Crystal & Functional & Remark & Result \\
\hline
AlP/InAs heterojunction, coherently strained to (001)-oriented GaAs & ML-HSE06 + spin-orbit coupling & this method failed a lab check & conduction band offset of InAs with respect to AlP -0.34 eV \\
Ga0.75In0.25Sb/Al0.625Ga0.375As0.125Sb0.875 heterojunction, coherently strained to (001)-oriented In0.625Al0.375Sb & ML-HSE06 + spin-orbit coupling & this method failed a lab check & conduction band offset of Al0.625Ga0.375As0.125Sb0.875 with respect to In0.25Ga0.75Sb 0.53 eV \\
Al0.0625Ga0.9375As0.5625Sb0.4375/Zn0.5625Hg0.4375S heterojunction, coherently strained to (001)-oriented GaAs & ML-HSE06 + spin-orbit coupling & this method failed a lab check & conduction band offset of Hg0.4375Zn0.5625S with respect to Al0.0625Ga0.9375As0.5625Sb0.4375 -0.77 eV \\
In0.5Ga0.5As0.9375Sb0.0625/InP0.3125As0.6875 heterojunction, coherently strained to (001)-oriented GaSb & ML-HSE06 + spin-orbit coupling & this method failed a lab check & conduction band offset of InAs0.6875P0.3125 with respect to In0.5Ga0.5As0.9375Sb0.0625 0.08 eV \\
Hg0.0625Cd0.1875Mg0.75Se/AlAs0.5625Sb0.4375 on Zn0.625Cd0.375Se(001) & ML-HSE06 + spin-orbit coupling & this method failed a lab check & conduction band offset of AlAs0.5625Sb0.4375 with respect to Hg0.0625Cd0.1875Mg0.75Se 0.45 eV \\
Mg0.625Hg0.375Se/InP0.4375As0.5625 heterojunction, coherently strained to (110)-oriented InP & ML-HSE06 + spin-orbit coupling & this method failed a lab check & conduction band offset of InAs0.5625P0.4375 with respect to Hg0.375Mg0.625Se -0.07 eV \\
AlAs/InP heterojunction, coherently strained to (001)-oriented InP & ML-HSE06 + spin-orbit coupling & this method failed a lab check & conduction band offset of InP with respect to AlAs -0.33 eV \\
Ge0.03125Si0.96875/GaSb0.375P0.625 heterojunction, coherently strained to (001)-oriented Ge0.9Sn0.1 & ML-HSE06 + spin-orbit coupling & this method failed a lab check & conduction band offset of GaP0.625Sb0.375 with respect to Si0.96875Ge0.03125 0.91 eV \\
AlP/InAs0.25P0.75 on GaSb(110) & ML-HSE06 + spin-orbit coupling & this method failed a lab check & conduction band offset of InAs0.25P0.75 with respect to AlP -0.20 eV \\
In0.1875Ga0.8125As0.3125Sb0.6875/In0.125Al0.75Ga0.125Sb on In0.125Al0.875Sb(001) & ML-HSE06 + spin-orbit coupling & this method failed a lab check & conduction band offset of In0.125Al0.75Ga0.125Sb with respect to In0.1875Ga0.8125As0.3125Sb0.6875 1.01 eV \\
Ge0.96875Si0.03125/In0.1875Al0.125Ga0.6875As heterojunction, coherently strained to (110)-oriented Ge & ML-HSE06 + spin-orbit coupling & this method failed a lab check & conduction band offset of In0.1875Al0.125Ga0.6875As with respect to Si0.03125Ge0.96875 -0.01 eV \\
Ga0.9375Al0.0625As/Al0.0625Ga0.9375As0.4375P0.5625 heterojunction, coherently strained to (110)-oriented InP & ML-HSE06 + spin-orbit coupling & this method failed a lab check & conduction band offset of Al0.0625Ga0.9375As0.4375P0.5625 with respect to Al0.0625Ga0.9375As 0.20 eV \\